Compound & Symmetry & System & Theory & Remark & Result \\
\hline
rhombohedral ordered Rb$_{0.5}$Li$_{0.5}$GaCl$_{4}$ & R$\bar{3}$ & - & ML-r²SCAN+rVV10 shifted to the HSE06 gap & - & direct absorption onset at α = 10 μm⁻¹ 6.54 eV \\
orthorhombic La$_{6}$Au$_{5}$Ge & Cmmm & - & ML-r²SCAN & - & colour parameter L* 81.1 \\
Si0.03125Ge0.875Sn0.09375/Si0.6875Ge0.21875Sn0.09375 on GaAs(110) & - & - & ML-HSE06 with spin–orbit coupling & - & estimated bandgap of Si$_{0.6875}$Ge$_{0.21875}$Sn$_{0.09375}$ 0.84 eV \\
ScAgGa2 & Cmcm & - & ML-r²SCAN & - & rms electron group velocity at E$_{F}$ 5.27 ×10⁵ m/s \\
NaCd4P3 & R-3m & interstitial Cd, in the growth that favours it most & ML-r²SCAN with HSE06 band edges & further charges may be stable & defect formation energy ΔH$_{D}$,q (q = 0, E$_{F}$ = E$_{V}$) 1.71 eV \\
orthorhombic RhVO$_{4}$ & Pnc2 & - & ML-r²SCAN & - & frequency of the uppermost LO branch as q → 0 803 cm-1 \\
Ag2TcBr6 & R-3 & - & ML-r²SCAN+rVV10 & - & electron effective mass in the ab plane 2.30 mₑ \\
orthorhombic MnTaRu & Imma & - & ML-r²SCAN & - & resistivity × MFP along the best axis 13.9 ×10⁻¹⁶ Ω m² \\